Estimates, from a fitted model

YSr6ScBi6O18 (room temperature) — ML-estimated longitudinal sound velocity: 3.93 km/s